Machine-learning estimates for known or invented materials (not calculations).

Calculations on LaMn2O5 in Pbam (at 300 K) with ML-r²SCAN+U yield a phonon thermal conductivity κ_ph in grains of size 100 nm of 6.0 W/(m·K).
Calculations on Ba4GeO6 in R-3c, no. 167 (at 300 K) with ML-r²SCAN yield a phonon thermal conductivity κ_ph in grains of size 100 nm of 1.75 W/(m·K).
With ML-r²SCAN+U, we obtain for Rb2Hf2As2S5O5 in Cmcm, no. 63 (at 300 K) a phonon thermal conductivity κ_ph in grains of size 100 nm of 0.73 W/(m·K).
With ML-r²SCAN, we obtain for Sr6Fe9W11S11O2 in R3 (at 300 K) a phonon thermal conductivity κ_ph in grains of size 100 nm of 1.82 W/(m·K).
Calculations on NiCsSe3 in C2/m, no. 12 (at 300 K) with ML-r²SCAN+rVV10 yield a phonon thermal conductivity κ_ph in grains of size 100 nm of 0.86 W/(m·K).
Calculations on Zr6Se10O5 in C2/m, no. 12 (at 300 K) with ML-r²SCAN+rVV10 yield a phonon thermal conductivity κ_ph in grains of size 100 nm of 2.18 W/(m·K).
Calculations on Ca3SnH2 in Cmcm, no. 63 (at 300 K) with ML-r²SCAN yield a phonon thermal conductivity κ_ph in grains of size 100 nm of 1.88 W/(m·K).
Calculations on Mo2WS3O3 in Cc (at 300 K) with ML-r²SCAN+rVV10 yield a phonon thermal conductivity κ_ph in grains of size 100 nm of 13.3 W/(m·K).
Calculations on Sc3NiAlS7 in P63, no. 173 (at 300 K) with ML-r²SCAN yield a phonon thermal conductivity κ_ph in grains of size 100 nm of 1.89 W/(m·K).
With ML-r²SCAN+U, we obtain for NiMn2F6 in P42/mnm, no. 136 (at 300 K) a phonon thermal conductivity κ_ph in grains of size 100 nm of 5.5 W/(m·K).
Calculations on stannite-type Cu2MnGeSe4 (at 300 K) with ML-r²SCAN yield a phonon thermal conductivity κ_ph in grains of size 100 nm of 2.39 W/(m·K).
Calculations on Y2RuO6 in Pbca, no. 61 (at 300 K) with ML-r²SCAN yield a phonon thermal conductivity κ_ph in grains of size 100 nm of 2.47 W/(m·K).
With ML-r²SCAN, we obtain for BaCa2Ta2Nb4Si4S26 in P1, no. 1 (at 300 K) a phonon thermal conductivity κ_ph in grains of size 100 nm of 0.63 W/(m·K).
With ML-r²SCAN, we obtain for Sr2LaSbO6 in P21/c, no. 14 (at 300 K) a phonon thermal conductivity κ_ph in grains of size 100 nm of 1.82 W/(m·K).
With ML-r²SCAN+rVV10, we obtain for CaLaAsTe in R3m, no. 160 (at 300 K) a phonon thermal conductivity κ_ph in grains of size 100 nm of 4.07 W/(m·K).
Calculations on kusachiite (bismuth cuprate) (at 300 K) with ML-r²SCAN+U+rVV10 yield a phonon thermal conductivity κ_ph in grains of size 100 nm of 3.23 W/(m·K).